formula; space group; theory; hole mass (in the ab plane) [m_e]
Yb2WO6; P321; ML-DFT (r2SCAN); 13.9
TlCs2ICl2; I4/mmm; ML-r²SCAN+rVV10; 0.61
CuLaMgO4; I4mm; ML-DFT (r2SCAN); 0.64
In2V2MgBa4O13; P-3m1; ML-r²SCAN+U; 2.44
RuRaF6; R-3m; ML-DFT (r2SCAN); 22.6
C5H12N8O8; I-4; ML-r²SCAN+rVV10; 11.1
Ag3YS3; R-3; ML-DFT (r2SCAN); 0.97
TcNaRbF6; P-31c; ML-r²SCAN+rVV10; 41
FeBi3(PO4)6; R3; ML-r²SCAN+U; 11.9
ScFr3Te8; I-42m; ML-r²SCAN+rVV10; 0.68
AsTeBr; P3m1; ML-r²SCAN+rVV10; 0.72
BaLa6Si3B6O24F2; P3m1; ML-DFT (r2SCAN); 10.3
In2ZnPo4; I-4; ML-r²SCAN+rVV10; 0.34
Ca4Cr6NiPbO19; P63mc; ML-r²SCAN+U; 10.6
CaGeF6; R-3; ML-DFT (r2SCAN); 19.3
LiRbKAs; P-3m1; ML-r²SCAN+rVV10; 2.02
Li3Ca2ZnO2F5; P-3m1; ML-DFT (r2SCAN); 2.65
K2TiTeO6; R3; ML-DFT (r2SCAN); 9.6
CsLiAg2Br4; I-42m; ML-r²SCAN+rVV10; 0.79
Ca6PN3Br2; P-3m1; ML-DFT (r2SCAN); 2.71
ScLaO2Br2; I-42m; ML-r²SCAN+rVV10; 1.62
MgGa2O7B2; R32; ML-DFT (r2SCAN); 11.6
PaNpO4; R-3m; ML-r²SCAN+U; 4.2
CuLi2NaF6; R3; ML-DFT (r2SCAN); 27.5